The numbers that follow are not calculations or measurements: all are machine-learned estimates of what the specified method would give. Some random noise has been added.

Q: What is the ML-predicted HSE Eb for neutral pair from neutral constituents (positive if bound) for interstitial B next to interstitial Ni in α-Al2O3 (R-3c)? A: 1.8 eV.
Based on ML-predicted HSE, the E<sub>bind</sub> (positive means attraction) for neutral pair from neutral constituents for Au at an interstitial site complexed with Hf at an interstitial site (Au<sub>i</sub>–Hf<sub>i</sub>) in α-quartz GeO<sub>2</sub> is estimated at 1.03 eV.
Property: binding energy of the complex (neutral defects, positive means attraction); system: the complex formed by a hydrogen-for-oxygen substitution and a vanadium-for-hafnium substitution in hafnon (hafnium silicate); ML-predicted HSE value: 3.6 eV.
The entry for the complex formed by manganese in an interstitial position and a substitutional tellurium impurity at the oxygen site in θ-alumina records the ML-predicted HSE binding energy (positive if they attract) (between neutral defects) as 0.2 eV.
The predicted pair binding energy (neutral pair from neutral constituents, positive = bound) for a lithium interstitial complexed with vanadium substituting for gallium in InGaZnO₄ (indium gallium zinc oxide) (P2/m, an ordered alloy), using ML-predicted HSE, is -0.1 eV.
At the ML-predicted HSE level, the binding energy for neutral pair from neutral constituents (positive means attraction) for the boron–chromium complex (B(i)–Cr(Ga)) in GaSb is 2.1 eV.
This section concerns Bi on Te's site next to Hf on Zn's site in ZnTe (F-43m), whose pair binding energy (> 0 is attractive) for neutral pair from neutral constituents in ML-predicted HSE is about 2.4 eV.
Density functional theory with ML-predicted HSE puts the binding energy (positive if they attract) (between neutral defects) for the complex formed by scandium in an interstitial position and phosphorus at the sulfur position in zincblende zinc(II) sulfide (F-43m, no. 216) at 4.2 eV.
Question: For interstitial Pt next to interstitial Ti in Cu2O (Pn-3m), what is the complex binding energy (energy released on pairing) for neutral pair from neutral constituents in ML-predicted HSE? Answer: 1.5 eV.
In the ML-predicted HSE description of Te on F's site next to interstitial Ti in CaF2 (Fm-3m), the E_bind (energy cost of separating the pair) for neutral pair from neutral constituents is 5.33 eV.
Entry for the iron–vacancy complex (Fe_{i}–V_{O}) in cubic yttrium sesquioxide: ML-predicted HSE binding energy (positive if they attract) (between neutral defects) = 2.3 eV.
[ML-predicted HSE] The association energy (positive if bound) for neutral pair from neutral constituents for the Li-B pair (Liᵢ–Bᵢ) in anatase TiO₂ is about 0.3 eV.
